Estimates, from a fitted model

ML-estimated band gap E_g [eV]
LiGa3CoTe2As3 1.1
CoInS 0.48
CdVSe3 0.70
Rb2Na2TiO4 4.4
Li7Ta2.91Sb0.09S11 2.2
Sn0.96Sc0.04S2 2.1
SP2 2.2
BaTaO2P 1.1
AgSb(PSe3)2 1.7
Sr1.6Ba0.4PbO4 1.9
Ga1.8Au0.2O3 3.5
NbBi3O7 2.7
Nd3CoGaTe7 0.50
KGaTe2 1.6
Sr5Al5O13 6.1
K2Sb0.3Mo2.7Se3O16 2.8
Cs1.97K0.03PtCl6 2.2
Na2SrV3.2Ni0.8O12 1.8
Al2BP3O12 8.3
AgGaSnTe4 0.8
BaCd0.75Pb0.25Se2O6 4.2
MnBi(IO3)3 2.7
CeZn2.71Cd0.29P3 0.55
Cu0.046Ag0.154CdP2 1.3
Gd4Ti(SO)4 1.1
O7Nb2Al2 1.9
La2Ti2O5S2 2.0
La4(GeS4)3 2.8
NaNi3B4H8NO16 3.5
Sr1.6La0.4FeSbO6 2.1
CsHf0.1W1.9O6 3.1
Li4HfSe4 2.8